At the ML-r²SCAN level, CuZrSiP (space group Cmcm) shows a ΔEf of -0.7 eV atom⁻¹.
According to ML-r²SCAN+U, Na6Cr2O7 (space group P-1) has a predicted bandgap of 1.6 eV.